crystal & symmetry & functional & result \\
\hline
O6 Pd1 Rb2 W1 & P6$_3$mc & ML-DFT-HSE06 & estimated E$_g$ (direct) 3.69 eV \\
Ba3CaTa8Co4N16 & Cmcm & ML-DFT-r2SCAN & maximum plasma energy ħω_p 1.76 eV \\
AlSi5PdRh3 & Pcca & ML-DFT-r2SCAN & imaginary part of the interband dielectric function at 2 eV 15.0 \\
K1 Mg9 N13 P4 & C2/c & ML-DFT-r2SCAN & mean vibrational frequency 478 cm^-1 \\
Br3 Ce4 Si4 & C2/m & ML-r²SCAN+rVV10 & maximum plasma energy ħω_p 1.67 eV \\
Cu1 Sc1 Se3 Sr1 & Pnma & ML-r²SCAN with spin–orbit coupling & hole-band spin splitting 0.00 meV \\
La2 Mn1 O5 & Pnma & ML-r²SCAN+U & VB1–VB2 splitting in the spin channel of the VBM 0.003 eV \\
Pt1 Rh1 Sc4 & P4/mmm & ML-DFT-r2SCAN & reflectance trough wavelength 420 nm \\